Estimates, from a fitted model

Each compound, then its ML-estimated bandgap [electron volts]
Rb₀.₉₄Tl₀.₀₆Ag₅P₂S₈, 2.50
Na₀.₆Li₁.₄S, 4.36
VNa₂I₃O₁₁, 2.58
CdOTeNCl, 3.06
NaSn3P3, 1.42
Ag₂HgGeSe₄, 0.95
Zn8Sn4S15, 2.43
Ag₈Si₀.₂₅Ge₀.₇₅S₆ (space group Pna2₁), 1.38
MgCdO₂, 3.57
YAgSO, 2.63
K₁.₇Na₀.₃Se, 2.22
Mn₂HgO₄, 1.72
Sc₃Nb₄GeTe₈, 0.20
Ca₃ZnRu₂N₉, 1.29
CH5N2SnBr2.3I0.7, 2.23
DyIn₃O₆, 3.25
Al₄Cu₂Te₇, 2.07
LuWClO₄ (space group P2₁/c), 3.95
CdZnGe₂As₄ (space group I-4), 0.84
Na₂Ge₂Cd₃S₈, 2.87
Sb₀.₇Bi₀.₃SeI (space group Pnma), 1.45
Hf₀.₈₇Ti₀.₁₃Se₂, 0.77
NbAg₃Se₄, 2.05
Ti₀.₉₉Bi₀.₀₁O₂, 3.17